Estimates from a network trained on simulations for possibly hypothetical materials:

When orthorhombic V2MoO8(010) grown on cubic InAs(110) is calculated with ML-r²SCAN+rVV10 with HSE06 band edges, the valence band offset ΔE_v (positive if lower in InAs) is -1.54 eV.
We ran ML-r²SCAN+rVV10 with HSE06 band edges on R3c Ag3AsSe3(11-20) on Fm-3m SrS(100) and found that its valence band offset ΔE_v (positive if lower in SrS) is 1.41 eV.
We ran ML-r²SCAN+rVV10 with HSE06 band edges on defect chalcopyrite ZnIn2Se4(001) grown on monoclinic NdSe2(100) (remark: 4f levels left out) and found that its valence band offset ΔE_v (positive if lower in NdSe2) is -0.49 eV.
When cubic PbTiO3(100) grown on orthorhombic MgTi2O5(110) is calculated with ML-r²SCAN+rVV10 with HSE06 band edges, the valence band offset ΔE_v (positive if lower in MgTi2O5) is 1.23 eV.
When layered perovskite Ca3Ti2O7(100) grown on tetragonal BiOCl(001) is calculated with ML-r²SCAN+rVV10 with HSE06 band edges, the valence band offset ΔE_v (positive if lower in BiOCl) is 2.56 eV.
We ran ML-r²SCAN+rVV10 with HSE06 band edges on P-AuBr(001) grown on t-HfO2(001), lattice match 4 and found that its valence band offset ΔE_v (positive if lower in HfO2) is 3.05 eV.
We ran ML-r²SCAN+rVV10 with HSE06 band edges on I-42d MgGeAs2(100) on P42/mnm MgF2(100) and found that its valence band offset ΔE_v (positive if lower in MgF2) is 6.51 eV.
We ran ML-r²SCAN+rVV10 with HSE06 band edges on orthorhombic La2TiO5(100) grown on tetragonal Pb2ZrTiO6(110) [perovskite (100)] and found that its valence band offset ΔE_v (positive if lower in Pb2ZrTiO6) is -0.81 eV.
We ran ML-r²SCAN+rVV10 with HSE06 band edges on cubic Lu2Ti2O7(100) grown on zinc-blende BN(110) and found that its valence band offset ΔE_v (positive if lower in BN) is -1.36 eV.
We ran ML-r²SCAN+rVV10 with HSE06 band edges on cubic ZnSe(110) grown on hexagonal MoTe2(0001) and found that its valence band offset ΔE_v (positive if lower in MoTe2) is -0.99 eV.
We ran ML-r²SCAN+rVV10 with HSE06 band edges on hexagonal BeO(11-20) grown on rhombohedral Ga2O3(01-12) and found that its valence band offset ΔE_v (positive if lower in Ga2O3) is -0.30 eV.
We ran ML-r²SCAN+rVV10 with HSE06 band edges on Pa-3 RuS2(100) on Pnma Sb2S3(100) and found that its valence band offset ΔE_v (positive if lower in Sb2S3) is -0.04 eV.
We ran ML-r²SCAN+rVV10 with HSE06 band edges on rhombohedral Cs2O(0001) grown on monoclinic SrSiO3(10-1) and found that its valence band offset ΔE_v (positive if lower in SrSiO3) is 5.05 eV.
When P4/nmm AgLaOS(001) on R-3c GaF3(0001) is calculated with ML-r²SCAN+rVV10 with HSE06 band edges, the valence band offset ΔE_v (positive if lower in GaF3) is 5.72 eV.
When cubic SrTiO3(110) grown on cubic InSb(110) is calculated with ML-r²SCAN+rVV10 with HSE06 band edges, the valence band offset ΔE_v (positive if lower in InSb) is -2.94 eV.
When B1 LiF(100) grown on hexagonal Na3P(0001), lattice match 2 is calculated with ML-r²SCAN+rVV10 with HSE06 band edges, the valence band offset ΔE_v (positive if lower in Na3P) is -6.44 eV.
We ran ML-r²SCAN+rVV10 with HSE06 band edges on Pnma SrV2O6(100) on P-3m1 CaMg2As2(0001) and found that its valence band offset ΔE_v (positive if lower in CaMg2As2) is -3.71 eV.
When pyrochlore Gd2Ti2O7(100) grown on trigonal CaMg2N2(0001) is calculated with ML-r²SCAN+rVV10 with HSE06 band edges (remark: 4f levels left out), the valence band offset ΔE_v (positive if lower in CaMg2N2) is -2.62 eV.
We ran ML-r²SCAN+rVV10 with HSE06 band edges on orthorhombic LaYO3(001) grown on tetragonal RuIn3(101) and found that its valence band offset ΔE_v (positive if lower in RuIn3) is -3.04 eV.
We ran ML-r²SCAN+rVV10 with HSE06 band edges on trigonal Sm2O2S(0001) grown on orthorhombic BaCeO3(001) (remark: 4f levels left out) and found that its valence band offset ΔE_v (positive if lower in BaCeO3) is 0.85 eV.
When P41212 SiO2(100) on I-42d CuAlS2(101) is calculated with ML-r²SCAN+rVV10 with HSE06 band edges, the valence band offset ΔE_v (positive if lower in CuAlS2) is -3.37 eV.
When cubic pyrochlore Ca2Ta2O7(110) grown on rhombohedral Bi2Te2S(0001) is calculated with ML-r²SCAN+rVV10 with HSE06 band edges, the valence band offset ΔE_v (positive if lower in Bi2Te2S) is -0.53 eV.
We ran ML-r²SCAN+rVV10 with HSE06 band edges on P63/mmc InGaO3(0001) on C2/c SnNb2O6(100) and found that its valence band offset ΔE_v (positive if lower in SnNb2O6) is -2.52 eV.
We ran ML-r²SCAN+rVV10 with HSE06 band edges on tetragonal KrF2(112) grown on tetragonal CuInS2(101) and found that its valence band offset ΔE_v (positive if lower in CuInS2) is -2.41 eV.
We ran ML-r²SCAN+rVV10 with HSE06 band edges on tetragonal CuGaSe2(110) grown on cuprite Cu2O(110) and found that its valence band offset ΔE_v (positive if lower in Cu2O) is 0.10 eV.
We ran ML-r²SCAN+rVV10 with HSE06 band edges on cubic CsF(100) grown on orthorhombic AgCuS(010) and found that its valence band offset ΔE_v (positive if lower in AgCuS) is -1.19 eV.
When α-CaF2(110) grown on C54 RuAl2(001), lattice match 2 is calculated with ML-r²SCAN+rVV10 with HSE06 band edges, the valence band offset ΔE_v (positive if lower in RuAl2) is -6.59 eV.
When tetragonal ZnGa2S4(100) grown on tetragonal AlInP2(100) [zincblende (110)] is calculated with ML-r²SCAN+rVV10 with HSE06 band edges, the valence band offset ΔE_v (positive if lower in AlInP2) is -1.02 eV.
When rhombohedral KSmS2(0001) grown on B1 KF(100) is calculated with ML-r²SCAN+rVV10 with HSE06 band edges (remark: 4f levels left out), the valence band offset ΔE_v (positive if lower in KF) is 3.91 eV.
We ran ML-r²SCAN+rVV10 with HSE06 band edges on B1 LiF(100) grown on trigonal Mg3Nb6O11(11-20) and found that its valence band offset ΔE_v (positive if lower in Mg3Nb6O11) is -6.13 eV.
When Fd-3m MgAl2O4(111) on Pnna GeAsSe(001) is calculated with ML-r²SCAN+rVV10 with HSE06 band edges, the valence band offset ΔE_v (positive if lower in GeAsSe) is -0.25 eV.
We ran ML-r²SCAN+rVV10 with HSE06 band edges on cubic BP(110) grown on monoclinic ScAl3N4(010) [wurtzite (11-20)] and found that its valence band offset ΔE_v (positive if lower in ScAl3N4) is 2.53 eV.